# Values estimated by a neural network for known or invented materials (not calculations)

Fm-3m Au(111) on a Pmc2$_1$ AlInN$_2$(100) [wurtzite (11-20)] substrate, lattice match 2
functional: ML-r²SCAN+rVV10 with HSE06 band edges
remark: this method failed a lab check
n-type SBH: 1.03 eV

Fm-3m Th(100) on a Pmc2$_1$ InGaN$_2$(100) [wurtzite (11-20)] substrate
functional: ML-r²SCAN+rVV10 with HSE06 band edges
remark: this method failed a lab check
n-type SBH: -0.07 eV

C2/c Pd$_5$B$_2$(100) on a C2/c Al$_2$Ge$_2$O$_7$(100) substrate
functional: ML-r²SCAN+rVV10 with HSE06 band edges
remark: this method failed a lab check
n-type SBH: 2.07 eV

Fm-3m LaSe(100) on Cmcm NaAlF4(010)
functional: ML-r²SCAN+rVV10 with HSE06 band edges
remark: this method failed a lab check
n-type SBH: 0.98 eV

Fm-3m Pt(111) on an I4/mmm Ba$_3$In$_2$O$_6$(001) substrate
functional: ML-r²SCAN+rVV10 with HSE06 band edges
remark: this method failed a lab check
n-type SBH: 0.21 eV

P6$_3$/mmc Co(0001) on a P-4m2 InGaAs$_2$(100) [zincblende (110)] substrate, lattice match 2
functional: ML-r²SCAN+rVV10 with HSE06 band edges
remark: this method failed a lab check
n-type SBH: -0.16 eV

P63/mmc V2AlC(0001) on F-43m GaN(100)
functional: ML-r²SCAN+rVV10 with HSE06 band edges
remark: this method failed a lab check
n-type SBH: 0.89 eV

I4/mmm TiAl3(001) on I-42d AgInS2(110)
functional: ML-r²SCAN+rVV10 with HSE06 band edges
remark: this method failed a lab check
n-type SBH: -0.12 eV

I4/mmm Hf$_3$Te$_2$(001) on a Cmcm La$_3$TaO$_7$(001) substrate
functional: ML-r²SCAN+rVV10 with HSE06 band edges
remark: this method failed a lab check
n-type SBH: 3.30 eV

Cmcm Pd$_3$Te$_2$(010) on a R-3m Ba$_3$P$_2$O$_8$(0001) substrate
functional: ML-r²SCAN+rVV10 with HSE06 band edges
remark: this method failed a lab check
n-type SBH: 4.61 eV

Fm-3m Cu(111) on R-3m Bi2Se3(0001)
functional: ML-r²SCAN+rVV10 with HSE06 band edges
remark: this method failed a lab check
n-type SBH: -0.87 eV

R-3m Bi(0001) on a Fm-3m CaSe(100) substrate
functional: ML-r²SCAN+rVV10 with HSE06 band edges
remark: this method failed a lab check
n-type SBH: 1.63 eV

Fd-3m LaNi2(110) on Cmcm BaZnOS(110), fit 3
functional: ML-r²SCAN+rVV10 with HSE06 band edges
remark: this method failed a lab check
n-type SBH: 1.06 eV

R-3m Sb(0001) on a Pnma LaInO$_3$(110) substrate
functional: ML-r²SCAN+rVV10 with HSE06 band edges
remark: this method failed a lab check
n-type SBH: 1.50 eV

Cmcm TiSi$_2$(010) on a P6$_3$/mmc InSe(0001) substrate
functional: ML-r²SCAN+rVV10 with HSE06 band edges
remark: this method failed a lab check
n-type SBH: 0.05 eV

I4/mmm WSi$_2$(001) on a Cmc2$_1$ Cs$_2$S$_3$(110) substrate
functional: ML-r²SCAN+rVV10 with HSE06 band edges
remark: this method failed a lab check
n-type SBH: 1.85 eV

P4/mmm TaRu(110) on a Cmcm SnSe(010) substrate
functional: ML-r²SCAN+rVV10 with HSE06 band edges
remark: this method failed a lab check
n-type SBH: 0.00 eV

Im-3m Ta(110) on an Ia-3 In$_2$O$_3$(100) substrate, lattice match 2
functional: ML-r²SCAN+rVV10 with HSE06 band edges
remark: this method failed a lab check
n-type SBH: -0.53 eV

P6$_3$/mcm Hf$_5$Ge$_3$(10-10) on a Pnnm CaBr$_2$(100) substrate
functional: ML-r²SCAN+rVV10 with HSE06 band edges
remark: this method failed a lab check
n-type SBH: 1.86 eV

R-3m Sb(0001) on P-4m2 AlGaAs2(112) [zincblende (110)]
functional: ML-r²SCAN+rVV10 with HSE06 band edges
remark: this method failed a lab check
n-type SBH: 0.97 eV

Fm-3m Au(100) on a Fm-3m BaF$_2$(111) substrate
functional: ML-r²SCAN+rVV10 with HSE06 band edges
remark: this method failed a lab check
n-type SBH: 4.20 eV

I4/mcm Ir$_3$Si(001) on a R-3m AgHF$_2$(01-12) substrate
functional: ML-r²SCAN+rVV10 with HSE06 band edges
remark: this method failed a lab check
n-type SBH: 1.40 eV

Pnma SrNbO$_3$(010) on a R-3m YOF(0001) substrate
functional: ML-r²SCAN+rVV10 with HSE06 band edges
remark: this method failed a lab check
n-type SBH: 1.23 eV

P6$_3$/mmc Be(10-11) on a Pnna GeAsSe(001) substrate
functional: ML-r²SCAN+rVV10 with HSE06 band edges
remark: this method failed a lab check
n-type SBH: 1.05 eV